Ge4Se2Te(100) [Cmcm, #63] by ML-DFT (r2SCAN) => surface formation energy 0.25 J m⁻²
BiCsS2(01-12) [R-3m, #166] by ML-r2SCAN+rVV10 => surface formation energy 0.33 J m⁻²